Machine-learning estimates:

[ML-r2SCAN+D4] Cd2GeSe4 (I-42m): predicted band gap Eg = 1.68 eV
[ML-r2SCAN meta-GGA] Ba2In3Sn2 (C2/m): predicted band gap Eg = 0.00 eV